Estimates from a network trained on simulations for known or invented materials

Compound; Symmetry; Functional; Plasma frequency [eV]
Ba₂AgAu₃Cu₄; P4̄m2, #115; ML-r2SCAN; 4.09